Machine-learning estimates, not calculations

monoclinic HfO2, extra, interstitial C atom paired with a F interstitial / ML-predicted HSE06 (remark: shallow levels aren't counted) / -1/-3 level, VBM-referenced 3.93 eV